A fitted model's guesses for possibly hypothetical materials:

We ran ML-HSE06 with spin–orbit coupling on Cd0.3125Mg0.6875Te/Cd0.3125Mg0.6875S0.1875Te0.8125 on Cd0.3125Hg0.6875S0.1875Se0.8125(001) (remark: this method failed a lab check) and found that its valence-band offset (Cd0.3125Mg0.6875Te minus Cd0.3125Mg0.6875S0.1875Te0.8125) is 0.12 eV.